Machine-learning estimates for known or invented materials (not calculations).

β-Ga2O3/β-Al0.75In0.5Ga0.75O3 heterojunction (substrate: β-Al1.25In0.25Ga0.5O3(−201)) / an ML model of a dielectric-dependent hybrid + SOC (remark: this method failed a lab check) / hole barrier from the first layer into the second: -0.36 eV
Ca0.5Pb0.5Zr0.25Hf0.75O3/La0.5Bi0.5Sc0.5Lu0.5O3 heterojunction (substrate: NdGaO3(001)) / an ML model of a dielectric-dependent hybrid + SOC (remark: this method failed a lab check) / hole barrier from the first layer into the second: 0.17 eV